Machine-learning estimates for known or invented materials.

ML-r2SCAN+rVV10 run on Al(100) (Fm3̄m) on BaSnF₆(011̄2) (R3̄) (remark: this method failed a lab check) finished: ideal work of separation (W_sep) = 0.53 J/m^2
ML-r2SCAN+rVV10 run on Ni₃Se₂(101̄1) (R32) on Ti₃AlC(100) (Pm3̄m) (remark: this method failed a lab check) finished: ideal work of separation (W_sep) = 2.59 J/m^2
ML-r2SCAN+rVV10 run on LaMg₃(110) (Fm3̄m) on K₂Se(110) (Fm3̄m) (remark: this method failed a lab check) finished: ideal work of separation (W_sep) = 0.67 J/m^2
ML-r2SCAN+rVV10 run on Al₄C₃(0001) (R3̄m) on ZnO(112̄0) (P6₃mc) (remark: this method failed a lab check) finished: ideal work of separation (W_sep) = 1.73 J/m^2
ML-r2SCAN+rVV10 run on Pnma ZrGe(110) on F-43m InP(110) (remark: this method failed a lab check) finished: ideal work of separation (W_sep) = 1.43 J/m^2
ML-r2SCAN+rVV10 run on Zr₂Si(001) (I4/mcm) on ZrSi₂(010) (Cmcm) (remark: this method failed a lab check) finished: ideal work of separation (W_sep) = 4.92 J/m^2
ML-r2SCAN+rVV10 run on TaC(100) (Fm3̄m) on B₆O(0001) (R3̄m) (remark: this method failed a lab check) finished: ideal work of separation (W_sep) = 2.69 J/m^2
ML-r2SCAN+rVV10 run on BaO(100) (Fm3̄m) on CaMg₂Bi₂(0001) (P3̄m1), coincidence cell 2 (remark: this method failed a lab check) finished: ideal work of separation (W_sep) = 0.93 J/m^2